{"compound": "Ge0.1875Si0.8125/Si interface, strained to Si0.78125Ge0.21875 (001)", "method": "ML-HSE06 + SOC", "remark": "this method failed a lab check", "electron barrier from the first layer into the second [eV]": -0.15}
{"compound": "CdO", "space_group": "Fm-3m", "system": "point defect Cl_O", "method": "ML-DFT-HSE06", "remark": "further charges may be stable", "transition level above valence band (+1/0) [eV]": 0.89}
{"compound": "Hf in Pd at 850 K", "method": "ML-DFT-r2SCAN", "free energy of segregation to grain boundaries [eV]": 0.01}
{"compound": "Al2In3GaSe2S4", "space_group": "Fmmm", "method": "ML-r2SCAN+rVV10", "hole mass [m_e]": 0.47}
{"compound": "In3S3Cl3", "space_group": "P63/m", "method": "ML-DFT-HSE06", "predicted band gap [eV]": 3.38}
{"compound": "Ca3In2N4", "space_group": "C2/c", "system": "(100) surface, from the bulk band edges", "method": "ML-DFT-r2SCAN", "ionization potential [eV]": 2.98}
{"compound": "Mg2Y on SiGe(001)", "method": "ML-DFT-r2SCAN", "interface energy [J/m²]": -0.64}
{"compound": "BaO2", "space_group": "C2/c", "system": "point defect Cl_O", "method": "ML-DFT-HSE06", "remark": "further charges may be stable", "transition level above valence band (+1/0) [eV]": 1.49}
{"compound": "GeS monolayer supported on CoSi2(111)", "method": "ML-r2SCAN+rVV10 with HSE06 band edges", "remark": "this method failed a lab check", "electron barrier [eV]": 1.29}
{"compound": "GaAl3N4", "space_group": "Cm", "system": "Au on Ga's site, in the growth that favours it most", "method": "ML-r2SCAN with HSE06 band edges", "remark": "further charges may be stable", "formation energy with Fermi level in mid gap [eV]": 6.23}
{"compound": "BaCa2MnPHF4", "space_group": "P4/nmm", "system": "(001) slab", "method": "ML-DFT-r2SCAN", "ionization potential [eV]": 2.51}
{"compound": "ZrS3 monolayer supported on Pt3Sn(111)", "method": "ML-r2SCAN+rVV10 with HSE06 band edges", "remark": "this method failed a lab check", "electron barrier [eV]": 0.22}
{"compound": "InAs(001) contacted by Pd2B", "method": "ML-DFT-r2SCAN", "interface energy [J/m²]": 0.54}
{"compound": "RbKLi2O2", "space_group": "P4/nnc", "method": "ML-r2SCAN and r2SCAN+rVV10", "static permittivity": 9.6}
{"compound": "BaGeNiS4", "space_group": "P21/m", "system": "(10-1) slab, from the bulk band edges", "method": "ML-r2SCAN+rVV10", "ionization potential [eV]": 4.98}
{"compound": "CuMoO4", "space_group": "P21/c", "system": "(11-1) slab, from the bulk band edges", "method": "ML-DFT-HSE06", "ionization potential [eV]": 8.76}
{"compound": "NaH(100)/Ca2ZnN2(110) interface", "method": "ML-r2SCAN+rVV10 with HSE06 band edges", "valence offset (film less substrate) [eV]": -1.47}
{"compound": "Pt3In7", "space_group": "Im-3m", "method": "ML-DFT-r2SCAN", "resistivity at 300 K [μΩ cm]": 13.3}
{"compound": "TaIr on GaSb(001)", "method": "ML-r2SCAN with HSE06 band edges", "remark": "this method failed a lab check", "electron barrier [eV]": 0.38}
{"compound": "Ag2BaSnS4(010)/hexagonal MoTe2(0001) interface", "method": "ML-r2SCAN+rVV10 with HSE06 band edges", "valence offset (film less substrate) [eV]": -0.15}
{"compound": "Nb5Mo3", "space_group": "P4/mmm", "method": "ML-DFT-r2SCAN", "bulk modulus [GPa]": 212}
{"compound": "(ZnO)0.684(HfO2)0.171(Ga2O3)0.07(GeO2)0.075 glass", "method": "ML-DFT-r2SCAN", "remark": "a learned potential made the glass", "static dielectric constant": 13.7}
{"compound": "AlN(000-1) contacted by NbNi3", "method": "ML-DFT-r2SCAN", "interface energy [J/m²]": 2.45}
{"compound": "Rb2Se4O9", "space_group": "I-42d", "system": "(103) slab", "method": "an ML model of the study of adsorption in HSE06 (starting from r2SCAN's structures)", "adsorption energy of OH by HSE06 [eV]": 1.75}